Neural-network predictions for known or invented materials (not calculations).

Task: estimate the ML-DFT (r2SCAN) result for CuAs2 in Pnnm.
Answer: vibrational free energy (200 K) 2.4 meV/atom